Values estimated by a neural network for possibly hypothetical materials (not first-principles results):

Compound  Theory  Valence offset (film less substrate) [eV]
rhombohedral CuGaO₂(011̄2)/cubic BP(110) junction  ML-r2SCAN+rVV10 with HSE06 band edges  -0.80
SiC(110) [F4̄3m]/monoclinic Nb₂O₅(001) junction  ML-r2SCAN+rVV10 with HSE06 band edges  2.07